Formula; Symmetry; System; Theory; Work function [eV]
Ti4Nb3Ru2(01-1) surface; No. 2; -; ML-r2SCAN; 4.31
La2Zn3; Immm; (103) surface; ML-r2SCAN; 3.13
Hf4NbNi6As7(11-20) surface; No. 160; -; ML-r2SCAN; 4.22
V5CrMn6(103) surface; No. 71; -; ML-r2SCAN; 4.12